Estimated by a model fitted to DFT

{"compound": "hexagonal La2O3", "space_group": "P-3m1", "system": "interstitial Co atom as a nearest neighbour of a single Y atom replacing La", "method": "ML-predicted HSE06", "remark": "shallow levels aren't counted", "E_C − ε(+2/+1) [eV]": 2.84}
{"compound": "zinc-blende GaAs", "system": "Cr_i-Mn_i pair", "method": "ML-HSE06", "binding energy evaluated at the conduction band's bottom [eV]": 0.66}
{"compound": "wurtzite AlN", "system": "H_i defect next to an interstitial N atom", "method": "ML-estimated HSE06", "pair binding energy (H_i(+1) + N_i(+1) → H_i–N_i(+2)) [eV]": -0.21}
{"compound": "sphalerite (ZnS)", "system": "Ag on Zn's site next to Y on Zn's site", "method": "ML-estimated HSE06", "binding energy of the complex formed via Ag_Zn(-1) + Y_Zn(+1) → Ag_Zn–Y_Zn(0) [eV]": 0.5}
{"compound": "antiferrodistortive SrTiO3", "system": "nearest-neighbor pair of a W atom occupying a Sr site and Mg replacing a Sr atom", "method": "surrogate HSE06", "binding energy associated with Mg_Sr(0) + W_Sr(+2) → Mg_Sr–W_Sr(+2) [eV]": 0.12}
{"compound": "Si3N4", "system": "0 state of the Zn interstitial, β-phase", "method": "surrogate r2SCAN", "activation energy for migration [eV]": 0.09}
{"compound": "WS2", "system": "mobile interstitial Cr carrying total charge +1, bulk 2H", "method": "surrogate r2SCAN", "hopping barrier for long-range diffusion [eV]": 0.89}
{"compound": "anatase TiO2", "system": "Nb on Ti's site next to Sn on Ti's site", "method": "surrogate HSE06", "complex binding energy for total charge +1 [eV]": -0.02}
{"compound": "diamond cubic Si", "system": "complex of a copper interstitial and an oxygen atom at an interstitial site", "method": "ML-HSE06", "E_B (neutral) [eV]": 0.24}
{"compound": "baddeleyite-type HfO2", "system": "substitutional Ti on the Hf site and Cr at an interstitial site side by side", "method": "estimated HSE06", "energy released by the reaction Ti_Hf(-1) + Cr_i(+1) → Ti_Hf–Cr_i(0) [eV]": 0.9}
{"compound": "cassiterite (SnO2)", "system": "Te_O substitutional defect with one Se atom in place of a host O atom as its nearest neighbour", "method": "ML-HSE06", "binding energy (positive if they attract) (Se_O(0) + Te_O(+2) → Se_O–Te_O(+2)) [eV]": 0.98}
{"compound": "HfZrO4", "space_group": "Pc", "system": "nearest-neighbour configuration of one Fe atom in an interstitial position and a single Fe atom replacing Zr, an ordered alloy", "method": "ML-HSE06", "binding energy of the pair in charge state +4 [eV]": 0.68}